Task: estimate the ML-r2SCAN result for the Nb2O5(100) surface in No. 225.
Answer: ionization potential (IP) 7.30 eV

Task: estimate the ML model of a learned potential result for amorphous TaAsSe (atomic ratio Ta:As:Se = 9:31:60).
Answer: density (d) 4.50 g/cm3

Q: What does ML-r2SCAN give for Na2TcPb in No. 156?
A: The bare plasma frequency ω_pl is 3.59 eV.

Task: estimate the ML-r²SCAN+rVV10 result for Ni(111) on AlN(10−10) (wurtzite structure) (remark: this method failed a lab check).
Answer: reversible work per unit area to separate the interface into two free surfaces 2.57 J/m²

Task: estimate the ML-r2SCAN result for the amorphous alumina/manganese interface, with 4.5 O/nm² at the interface (remark: a learned potential made the glass; this method failed a lab check).
Answer: Φ_m,eff 4.79 eV

Q: What does ML-r2SCAN give for the ErFeIr(001) surface in No. 74?
A: The γ_surf is 2.06 J/m².

Task: estimate the ML-r2SCAN result for Sr2NpS4 in No. 55 (temperature: 300).
Answer: directionally averaged lattice thermal conductivity κ_l at 300 K for a monoisotopic composition (Peierls–Boltzmann equation, r2SCAN) 4.0 W/(m K)

Q: What does ML-r²SCAN with HSE06 band edges give for In2AsP(001) with a Ta5B6 overlayer (remark: this method failed a lab check)?
A: The n-type Schottky barrier is 0.05 eV.